Approximate values from a learned model for materials that may not exist (not first-principles results).

ML-r2SCAN meta-GGA run on NaAmO2 [P1], neutral Am vacancy (VAm), μ_Am at the Am-rich limit finished: formation energy E_f = 4.99 eV
ML-r²SCAN+U run on Bi17Mo3O34 [P1], neutral O vacancy (VO), μ_O at the O-rich limit finished: formation energy E_f = 2.42 eV
ML-r2SCAN meta-GGA run on Sc2HfN3 [P-3m1], neutral N vacancy (VN), μ_N at the N-rich limit finished: formation energy E_f = 4.41 eV
ML-r2SCAN meta-GGA run on La2Ge3Bi2B2O15 [Pc], neutral O vacancy (VO), μ_O at the O-rich limit finished: formation energy E_f = 3.13 eV
ML-r2SCAN meta-GGA run on Li2Ga2C3 [P-3m1], neutral C vacancy (VC), μ_C at the C-rich limit finished: formation energy E_f = 1.97 eV
ML-r²SCAN+U run on cobalt(III) oxide [Ia-3], neutral O vacancy (VO), μ_O at the O-rich limit finished: formation energy E_f = 3.51 eV
ML-r2SCAN meta-GGA run on Cs5AmO6 [C2/m], neutral O vacancy (VO), μ_O at the O-rich limit finished: formation energy E_f = 1.28 eV
ML-r2SCAN meta-GGA run on ordered In0.5Ga2.5N2 [R3m], neutral N vacancy (VN), μ_N at the N-rich limit finished: formation energy E_f = 1.70 eV
ML-r²SCAN+rVV10 run on SrFe4(VO4)2(SO4)4 [P1], neutral O vacancy, O-rich finished: formation energy E_f = 2.15 eV
ML-r2SCAN meta-GGA run on Cr3PtSi2 [Pnma], neutral Cr vacancy (VCr), μ_Cr at the Cr-rich limit finished: formation energy E_f = 1.03 eV
ML-r2SCAN meta-GGA run on La2GeO4S [Pbcm], neutral S vacancy (VS), μ_S at the S-rich limit finished: formation energy E_f = 2.76 eV
ML-r2SCAN meta-GGA run on La3Al3C [Fd-3m], neutral Al vacancy (VAl), μ_Al at the Al-rich limit finished: formation energy E_f = 1.52 eV
ML-r²SCAN+U run on SrBaCo(PO4)2 [P-1], neutral O vacancy, O-rich finished: formation energy E_f = 4.89 eV
ML-r²SCAN+rVV10 run on BiRh3Te2S3 [P212121], neutral Te vacancy (VTe), μ_Te at the Te-rich limit finished: formation energy E_f = 2.79 eV
ML-r2SCAN meta-GGA run on ScPtSb [F-43m], neutral Pt vacancy (VPt), μ_Pt at the Pt-rich limit finished: formation energy E_f = 2.41 eV
ML-r2SCAN meta-GGA run on Zn2SrC6O6N6 [R-3], neutral Zn vacancy (VZn), μ_Zn at the Zn-rich limit finished: formation energy E_f = 6.39 eV
ML-r2SCAN meta-GGA run on AgGa2SbSe2 [I-4m2], neutral Se vacancy, Se-rich finished: formation energy E_f = 2.42 eV
ML-r2SCAN meta-GGA run on SrTi4O6 [P4/mmm], neutral Sr vacancy (VSr), μ_Sr at the Sr-rich limit finished: formation energy E_f = 2.84 eV
ML-r²SCAN+rVV10 run on Cs2AgTaSeS3 [C2/m], neutral Ag vacancy (VAg), μ_Ag at the Ag-rich limit finished: formation energy E_f = 1.49 eV
ML-r2SCAN meta-GGA run on Zr5Au3B [P63/mcm], neutral B vacancy, B-rich finished: formation energy E_f = 1.30 eV
ML-r2SCAN meta-GGA run on Nb2Sn3C [P-3m1], neutral C vacancy (VC), μ_C at the C-rich limit finished: formation energy E_f = 1.37 eV
ML-r2SCAN meta-GGA run on barium zinc orthosilicate [P63], neutral O vacancy (VO), μ_O at the O-rich limit finished: formation energy E_f = 5.21 eV
ML-r2SCAN meta-GGA run on LaPd3Hf2 [P6/mmm], neutral Pd vacancy (VPd), μ_Pd at the Pd-rich limit finished: formation energy E_f = 2.50 eV
ML-r2SCAN meta-GGA run on MnNiRhGe [C2/m], neutral Ni vacancy (VNi), μ_Ni at the Ni-rich limit finished: formation energy E_f = 0.55 eV
ML-r²SCAN+rVV10 run on Ca3Y2ScTe6 [C2/m], neutral Ca vacancy, Ca-rich finished: formation energy E_f = 1.39 eV
ML-r2SCAN meta-GGA run on HfScAs2 [R-3m], neutral As vacancy (VAs), μ_As at the As-rich limit finished: formation energy E_f = 3.77 eV
ML-HSE06 hybrid DFT run on TlNbO4 [P2/c], neutral O vacancy (VO), μ_O at the O-rich limit finished: formation energy E_f = 2.31 eV
ML-r2SCAN meta-GGA run on Sr2PtAu3 [Pmm2], neutral Au vacancy (VAu), μ_Au at the Au-rich limit finished: formation energy E_f = 0.92 eV
ML-r2SCAN meta-GGA run on Pd3As2Se4 [Pbca], neutral Se vacancy (VSe), μ_Se at the Se-rich limit finished: formation energy E_f = 1.89 eV
ML-r2SCAN meta-GGA run on Y2SbTe2 [Ibam], neutral Sb vacancy (VSb), μ_Sb at the Sb-rich limit finished: formation energy E_f = 1.05 eV
ML-r2SCAN meta-GGA run on Hf3TiO8 [P1], neutral O vacancy, O-rich finished: formation energy E_f = 5.97 eV
ML-r2SCAN meta-GGA run on BaGe(PO4)2 [C2/m], neutral Ba vacancy (VBa), μ_Ba at the Ba-rich limit finished: formation energy E_f = 12.35 eV